Estimates, from a fitted model

Each compound, then its ML-estimated formation enthalpy per atom [eV/atom]
AcH2 = -0.69
ThGe3 = -0.53
UTa = -0.01
Th2As = -0.98
PuW2O6 = -2.58
Cs10Re3Po2Br30 = -1.25
Yb2Th3Cr2Ge3C3 = -0.62
AcTl2H5OF12 = -2.20
O17U2V2W2 = -2.56
K7Np2MnS4Br11 = -1.70
Rb2Li6U3C2O16 = -2.65
Y5ThP3Sb2 = -1.51
AmS2 = -1.87
Pm-3m ZrNp = -0.08
UTeBi = -0.79
UFeS4 = -1.12
RbCrPoIr3 = -0.11
delta-Lu6UO12 = -3.80
NpBi3 = -0.40
ThK2F6 = -3.86
Y2.92Th0.08Fe5O12 = -2.60
NpTe3 = -0.88
Pm-3m ThTi = -0.04
Sb6U2Te15 = -0.32